Learned estimates of DFT results for materials that may not exist (not first-principles results)

InGaAs (87.5% In)/In0.125Al0.75Ga0.125Sb, (001) orientation, at the in-plane lattice constant of InP was studied in ML-HSE06 with spin–orbit coupling (remark: this method failed a lab check), where its VBM of the first layer relative to the second layer equals -0.51 eV.
GaAs/Al0.125Ga0.875As0.75Sb0.25, (001) orientation, at the in-plane lattice constant of In0.4375Ga0.5625P was studied in ML-HSE06 with spin–orbit coupling (remark: this method failed a lab check), where its VBM of the first layer relative to the second layer equals -0.33 eV.
Within ML-HSE06 with spin–orbit coupling, InGaAs (31.25% In)/Al0.6875Ga0.3125As0.3125Sb0.6875, (001) orientation, at the in-plane lattice constant of GaAs (remark: this method failed a lab check) is found to have a VBM of the first layer relative to the second layer of -0.46 eV.
AlP/GaAsSb (25% Sb), (001) orientation, at the in-plane lattice constant of Cd0.125Mg0.875S0.9375Se0.0625 was studied in ML-HSE06 with spin–orbit coupling (remark: this method failed a lab check), where its VBM of the first layer relative to the second layer equals -1.31 eV.
Within ML-HSE06 with spin–orbit coupling, AlSb/In0.375Al0.625As0.875Sb0.125, (001) orientation, at the in-plane lattice constant of GaAs0.125Sb0.875 (remark: this method failed a lab check) is found to have a VBM of the first layer relative to the second layer of 0.33 eV.
Within ML-HSE06 with spin–orbit coupling, CdSe/AlGaAs (56.25% Al), (110) orientation, at the in-plane lattice constant of GaAs0.75Sb0.25 (remark: this method failed a lab check) is found to have a VBM of the first layer relative to the second layer of -0.43 eV.
In0.1875Al0.6875Ga0.125N/AlGaN (12.5% Al), (10−10) orientation, at the in-plane lattice constant of Al0.375Ga0.625N was studied in ML-HSE06 with spin–orbit coupling (remark: this method failed a lab check), where its VBM of the first layer relative to the second layer equals -0.21 eV.
GaP/In0.0625Al0.9375P on AlP(001) was studied in ML-HSE06 with spin–orbit coupling (remark: this method failed a lab check), where its VBM of the first layer relative to the second layer equals 0.55 eV.
InAs0.75Sb0.25/Al0.5625Ga0.4375Sb on InAs(001) was studied in ML-HSE06 with spin–orbit coupling (remark: this method failed a lab check), where its VBM of the first layer relative to the second layer equals -0.09 eV.
Within ML-HSE06 with spin–orbit coupling, CdMgTe (12.5% Cd)/MgSeTe (87.5% Te), (001) orientation, at the in-plane lattice constant of CdTe (remark: this method failed a lab check) is found to have a VBM of the first layer relative to the second layer of 0.09 eV.
Within ML-HSE06 with spin–orbit coupling, GaSb/In0.0625Al0.9375As0.0625P0.1875Sb0.75, (001) orientation, at the in-plane lattice constant of GaP (remark: this method failed a lab check) is found to have a VBM of the first layer relative to the second layer of 0.70 eV.
AlAsSb (12.5% Sb)/Al0.5Ga0.5As0.4375Sb0.5625, (001) orientation, at the in-plane lattice constant of InP was studied in ML-HSE06 with spin–orbit coupling (remark: this method failed a lab check), where its VBM of the first layer relative to the second layer equals -0.52 eV.
Within ML-HSE06 with spin–orbit coupling, In0.375Ga0.625As0.125Sb0.875/In0.0625Al0.25Ga0.6875Sb, (001) orientation, at the in-plane lattice constant of GaSb (remark: this method failed a lab check) is found to have a VBM of the first layer relative to the second layer of 0.12 eV.
Within ML-HSE06 with spin–orbit coupling, GaSb/MgSe, (001) orientation, at the in-plane lattice constant of GaSb (remark: this method failed a lab check) is found to have a VBM of the first layer relative to the second layer of 2.30 eV.
Within ML-HSE06 with spin–orbit coupling, InGaAs (31.25% In)/GaP, (110) orientation, at the in-plane lattice constant of In0.8125Ga0.1875As0.3125P0.6875 (remark: this method failed a lab check) is found to have a VBM of the first layer relative to the second layer of 0.18 eV.
Al0.75Ga0.25As0.25Sb0.75/AlGaSb (75% Al), (001) orientation, at the in-plane lattice constant of InP was studied in ML-HSE06 with spin–orbit coupling (remark: this method failed a lab check), where its VBM of the first layer relative to the second layer equals -0.21 eV.